A fitted model's guesses for materials that may not exist (not first-principles results).

[ML-r2SCAN+rVV10] orthorhombic MgAlVS4 (Imma): mean lattice thermal conductivity with one isotope of each element at 300 K by the Boltzmann equation in r2SCAN = 10.2 W/(m K)